Machine-learning estimates, not calculations

Crystal; Method; Remark; Work of separation [J/m²]
ZnGeP₂(101)/AlP(110) junction; ML-r²SCAN+rVV10; -; 1.11
CoGa₃(100)/Ta₃B₂(100) junction; ML-r²SCAN+rVV10; -; 4.74
I41/amd ScVO4(110) on P2/c NiWO4(120); ML-r²SCAN+rVV10; -; 1.21
NaInS₂(10-14)/NdSF(001) junction; ML-r²SCAN+rVV10; -; 0.91
ZrSiS(001)/Mg(10-11) junction; ML-r²SCAN+rVV10; -; 0.88
Fm-3m CeO2(111) on R3m ZrCl2(0001); ML-r²SCAN+rVV10; -; 0.31
Im-3m Fe(110) on Pnma HfSi(001); ML-r²SCAN+rVV10; -; 3.37
PdAs₂(110)/PtGe(101) junction; ML-r²SCAN+rVV10; -; 1.79
Nb₃Pt(110)/LiTl(110) junction; ML-r²SCAN+rVV10; -; 2.46
Pt₂B(0001)/Li₂Se(111) junction; ML-r²SCAN+rVV10; this method failed a lab check: work of separation; 0.92
I4/mcm Ta2Ni(101) on P6/mmm TaB2(10-12); ML-r²SCAN+rVV10; -; 4.84
V(110)/orthorhombic perovskite-type CaSnO₃(001); ML-r²SCAN+rVV10; this method failed a lab check: a work of adhesion's change between two substrates; 4.47
P4/mmm CoPt(101) on P63/mmc Nb2GaC(0001); ML-r²SCAN+rVV10; -; 5.2
TiN(100)/RbHoSe₂(10-14) junction; ML-r²SCAN+rVV10; this method failed a lab check: work of separation; 0.66
MgTe(10-10)/PbSe(100) junction; ML-r²SCAN+rVV10; -; 0.43
LiPb(11-20)/Re(10-11) junction; ML-r²SCAN+rVV10; -; 2.45
WB(001)/PaIr₃(100) junction; ML-r²SCAN+rVV10; -; 5
bcc W(110)/MnPd(110) junction; ML-r²SCAN+rVV10; -; 4.19
RhTe(10-10)/Ti₃Se₄(10-10) junction; ML-r²SCAN+rVV10; -; 1.19
LaCuO₃(11-20)/TaN(10-11) (P-62m) junction; ML-r²SCAN+rVV10; -; 4.26
RuAl₂(001)/SrCaSi(001) junction; ML-r²SCAN+rVV10; -; 1.87
TlInTe₂(110)/CuInSe₂(101) junction; ML-r²SCAN+rVV10; -; 0.45
PdCoO₂(0001)/MgWO₄(110) junction; ML-r²SCAN+rVV10; this method failed a lab check: work of separation; 1.61
FeAl₃Si₂(100)/TiRu(100) junction; ML-r²SCAN+rVV10; -; 5.08
BaBr₂(100)/YN(100) junction; ML-r²SCAN+rVV10; -; 0.35
Pt₂Ge(10-10)/FeS₂(100) junction; ML-r²SCAN+rVV10; this method failed a lab check: work of separation; 1.59
Ta₂AlC(0001)/Ru₅Si₃(100) junction; ML-r²SCAN+rVV10; -; 5.57
TiSi₂(111) (Fddd)/NiS(02-21) junction; ML-r²SCAN+rVV10; -; 2.1
Imma BaPbO3(001) on Pm-3m BaZrO3(110); ML-r²SCAN+rVV10; -; 2.94
LuRh₂(110)/NaBr(110) junction; ML-r²SCAN+rVV10; this method failed a lab check: work of separation; 0.78
PbTe(100)/FeSi(100) junction; ML-r²SCAN+rVV10; -; 1.68
CuAl₂(110)/Li₂O(111) junction; ML-r²SCAN+rVV10; this method failed a lab check: work of separation; 0.9